All values below are estimates from a machine-learned model of what the named method would give, not calculations or measurements. Some random noise has been added.

Property: relaxed work of separation; system: the Ag (111)/Zr-terminated aluminium diboride-type ZrB2 (0001) junction incorporating 6.6e14 oxygen atoms per square centimetre (remark: not checked against measurements); estimated r²SCAN value: about 1.09 J/m^2.
The table lists the estimated r2SCAN+rVV10 relaxed adhesion energy (work per area to split the interface, minimized over which surface keeps the impurity) for CrB-type VB (111) covered first with chlorine at an areal density of 3.4 nm^-2 and then with Sc (0001) (remark: this method has passed no lab check, and failed one on pairs that react) as about 3.13 J/m^2.
Estimated r2SCAN+rVV10 predicts the separation energy per unit area (after relaxation, impurity kept on the side that minimizes the energy) for Co (0001) on TiO2 (100) (rutile type) with oxygen at a coverage of 0.13 ML where the two meet (remark: this method failed a lab check: a work of adhesion's change between two substrates) to be about 0.93 J/m^2.
We consider In (101) bonded to Mo-terminated cubic perovskite-type SrMoO3 (001) with 1.1e15 chromium atoms per square centimetre in between (remark: this method has passed no lab check, and failed one on pairs that react), for which the estimated r2SCAN+rVV10 work of separation after relaxation is 2.81 J/m^2.
Based on estimated r2SCAN+rVV10, the relaxed work of separation (cost per unit area of detaching the film, with the impurity on the more favourable face) for a film of Ir (111) on Al2O3 (01-12) (corundum type) with 4.1 atoms of oxygen per square nanometre at the interface (remark: this method failed a lab check: a work of adhesion's change between two substrates) is estimated at 1.3 J/m^2.
Within the estimated r2SCAN+rVV10 approximation, the relaxed film-substrate work of separation for the Mo (110)/V-terminated A15-type V3Si (001) interface with nitrogen at a dose of 1.1e15 cm^-2 (remark: this method has passed no lab check, and failed one on pairs that react) takes the value about 3.7 J/m^2.
The estimated r2SCAN+rVV10 data give the relaxed work of adhesion for TiN (001) on HfO2 (101) (tetragonal zirconia type) with 11.1 atoms of carbon per square nanometre trapped beneath the film (remark: this method failed a lab check: a work of adhesion's change between two substrates) as 0.59 J/m^2.
Estimated r²SCAN predicts the interfacial work of separation (both surfaces relaxed, impurity retained by the one that binds it more strongly) for delafossite-type PtCoO2 (11-20) covered first with fluorine at a coverage of 1/3 ML and then with Pd (001) (remark: not checked against measurements) to be about 1.2 J/m^2.
The estimated r2SCAN+rVV10 relaxed adhesion energy (work per area to split the interface, minimized over which surface keeps the impurity) for Rh (001) in contact with monazite-type LaPO4 (010) across an interface containing 2.3 nitrogen atoms per square nanometre (remark: this method failed a lab check: a work of adhesion's change between two substrates) is 0.7 J/m^2.
Question: For the CuPd (110)/anti-anatase-type Mo2N (001) interface with fluorine at a dose of 9.7e14 cm^-2 (remark: not checked against measurements), what is the relaxed work of separation (impurity left on the energetically preferred surface) in estimated r²SCAN? Answer: 0.52 J/m^2.
Property: relaxed interfacial work of separation; system: Sb (0001) on B-terminated aluminium diboride-type ScB2 (11-21) with zirconium at a dose of 5.7e14 cm^-2 between them (remark: not checked against measurements); estimated r²SCAN value: 1.84 J/m^2.
Using estimated r2SCAN+rVV10, we find that the relaxed separation work (lower of the values for leaving the impurity on the film or on the substrate) for an overlayer of TiN (001) on rutile-type OsO2 (110) with carbon at 5.0 atoms per nm² at the buried interface (remark: this method has passed no lab check, and failed one on pairs that react) is 3.2 J/m^2.
The relaxed separation work obtained with estimated r2SCAN+rVV10 for the interface between Au (111) and CuAl2-type Ta2Si (112) containing hydrogen at an areal density of 8.0 nm^-2 (remark: this method has passed no lab check, and failed one on pairs that react) is 1.9 J/m^2.
This section concerns NiAl (110) deposited over phosphorus at a dose of 8.6e14 cm^-2 on N-terminated TaN (11-21) (ε-TaN type) (remark: this method has passed no lab check, and failed one on pairs that react), whose relaxed separation work (lower of the values for leaving the impurity on the film or on the substrate) in estimated r2SCAN+rVV10 is 2.4 J/m^2.
